Rough figures, taken from calculations and perturbed at random.

System: the Hᵢ–Ge(Y) pair in cubic Y₂O₃ (Ia3̄, no. 206); functional: approximate r2SCAN; metastable transition level above valence band (-2/-3): about 4.8 eV.
Going by approximate HSE06 with spin–orbit coupling, the shift of the electron barrier for arsenic replacing silicon at site 1 (surrounded by 1 Ge and 3 Si) in atomic layer 5 of sample 4 of an amorphous Ti₀.₅₀(Si,Ge)0.50 contact on Si₀.₅Ge₀.₅ should be -0.73 eV.
At the approximate r²SCAN+rVV10 with HSE06 band edges level, the electron barrier from the lower sheet into the upper for the 2D heterostructure hafnium disulfide/MoSTe (remark: unreliable, as it has next to no gap) is -1.1 eV.
For Mg in place of Ga or In at the interface of In0.25Ga0.75N on GaN(0001) (2.85×10¹⁴ per cm²), approximate r2SCAN gives the segregation energy (from the interior of GaN) as about -0.11 eV.
With approximate HSE06, the binding energy (positive if they attract) (between neutral defects) for the Si(Hf)–Sc(Hf) pair in monoclinic HfO₂ is 0.59 eV.
